ML-r2SCAN gives TaPb in P213 an interband part of Im ε(ω) at a photon energy of 1.5 eV of 25.8.